Estimates from a network trained on simulations for possibly hypothetical materials (not simulated directly):

an ML model of a learned potential run on non-crystalline silicon aluminum oxynitride (Al/(Si+Al) = 0.3, N/(N+O) = 0.21) finished: ρ_mass = 2.6 g/cm³
ML-DFT-HSE06 run on Ni4SiO4(TeO3)Cl2 (#11) finished: high-frequency relative permittivity = 3.7
ML-r²SCAN+rVV10 with HSE06 band edges run on BaF2 (111) on an orthorhombic ZrS2 (100) substrate finished: barrier height for holes going from BaF2 to ZrS2 = -3.7 eV
ML-DFT-r2SCAN run on non-crystalline Zn0.7La0.2Al0.1O1.15 (remark: a learned potential made the glass) finished: static relative permittivity εr = 15
ML-r²SCAN+rVV10 run on Ca3Mg9Be20Hg8Te40 (#2) finished: shear modulus μ = 21 GPa
ML-DFT-r2SCAN run on Ti11IrB24 (#166) finished: ΔEf = -1.0 eV per atom
ML-DFT-r2SCAN run on Ta3W5Pt (P4/nmm), (101) surface finished: WF = 4.3 eV
ML-r²SCAN+rVV10 run on monolayer GeS on Ru(11-20) finished: work of adhesion W_adh for rigid separation = 4.9 J/m2
ML-r²SCAN+rVV10 run on Cs3Ba2US6 (C2/m) finished: ΔEf = -1.9 eV per atom
ML-r²SCAN with HSE06's shift run on non-crystalline aluminum silicon oxynitride (Si/(Al+Si) = 0.26, N/(N+O) = 0.17) (remark: a learned potential made the glass; this method failed a lab check) finished: predicted optical band gap (Tauc) = 5.4 eV
ML-DFT-r2SCAN run on a-SiO2/a-HfO2 interface with La–Zr oxide interlayer (cation ratio 75:25) (remark: a learned potential made the glass; this method failed a lab check; the HfO2 is largely crystalline) finished: Vth change = -0.52 V
an ML model of a dielectric-dependent hybrid+SOC run on β-Al0.5In0.5GaO3/β-(In0.25Ga0.75)2O3 heterostructure, coherently strained to (010)-oriented β-Ga2O3 (remark: this method failed a lab check) finished: barrier height for electrons going from β-Al0.5In0.5GaO3 to β-In0.5Ga1.5O3 = -0.4 eV
ML-r²SCAN+rVV10 run on monolayer PdS2 on Sb(01-12) finished: work of adhesion W_adh for rigid separation = 0.4 J/m2
ML-r²SCAN+rVV10 run on amorphous C46Ca54 at 2.896 g/cm³ (remark: a learned potential made the glass) finished: formation energy per atom = 0.0 eV per atom
ML-DFT-r2SCAN run on Lu2CuGa3 (P3m1) finished: shear modulus μ = 65 GPa
ML-HSE06+SOC run on GaAs0.6875Sb0.3125/GaAs0.625P0.375 on InP(001) (remark: this method failed a lab check) finished: barrier height for electrons going from GaAs0.6875Sb0.3125 to GaAs0.625P0.375 = 0.1 eV
an ML model of a dielectric-dependent hybrid+SOC run on SrHfO3/Ba0.5Pb0.5TiO3 heterostructure, coherently strained to (001)-oriented BaSn0.5Ge0.5O3 (remark: this method failed a lab check) finished: barrier height for holes going from SrHfO3 to Ba0.5Pb0.5TiO3 = -1.3 eV
ML-DFT-r2SCAN run on ruthenium (#194), dilute Se impurity finished: ΔH_sol (elemental solute reference) = 1.9 eV
ML-r²SCAN+U+rVV10 run on Nd2W4O15 (#14) finished: ΔEf = -2.6 eV per atom
ML-r²SCAN with HSE06 band edges run on ordered Sr0.75Ca0.25O (#65), N atom occupying an O lattice site (remark: further charges may be stable) finished: E(0/-) - E_VBM = 2.5 eV
ML-HSE06+SOC run on InAlAs (In content 75%)/AlAs0.25P0.4375Sb0.3125 heterostructure, coherently strained to (110)-oriented GaSb (remark: this method failed a lab check) finished: barrier height for holes going from In0.75Al0.25As to AlAs0.25P0.4375Sb0.3125 = -0.1 eV
ML-r²SCAN+rVV10 run on ZnAl2O4 (100)/VRh3 (110) interface (remark: this method failed a lab check) finished: ideal work of separation (W_sep) = 3.4 J/m2
ML-DFT-r2SCAN run on Nb2Ir (001) surface (#63) finished: WF = 4.4 eV
ML-r²SCAN+rVV10 with HSE06 band edges run on ordered Mg0.5Hg0.5O (#26), Zn atom occupying a Mg lattice site, in the growth that favours it most (remark: further charges may be stable) finished: defect formation energy at mid-gap = 0.0 eV
ML-DFT-r2SCAN run on amorphous Sb60Sc32Ti8 oxide (remark: a learned potential made the glass) finished: predicted gap with tail states = 2.9 eV
ML-DFT-r2SCAN run on Sr2In2O5 (#62) finished: ΔEf = -2.4 eV per atom
ML-DFT-PBEsol run on Y2CrFe3 (P63/mmc) finished: ΔEf = 0.1 eV per atom
ML-r²SCAN+rVV10 run on Rb2Cu3S3 (010) surface (#36) finished: WF = 3.1 eV
ML-r²SCAN+rVV10 run on VN (100)/CdCN2 (11-20) interface (remark: this method failed a lab check) finished: ideal work of separation (W_sep) = 0.9 J/m2
ML-r²SCAN+rVV10, from the Fermi surface run on ScCu2Ni2BPt6 (#107) finished: mean free-carrier plasma frequency ωpl = 3.9 eV
ML-r²SCAN+rVV10 run on Sb2Te3 monolayer/HfN (100) interface finished: work of adhesion W_adh for rigid separation = 1.6 J/m2
ML-r²SCAN+rVV10 run on Pa-3 ZnSe2(100) on Fm-3m Rb2PbCl6(111) (remark: this method failed a lab check) finished: ideal work of separation (W_sep) = 0.4 J/m2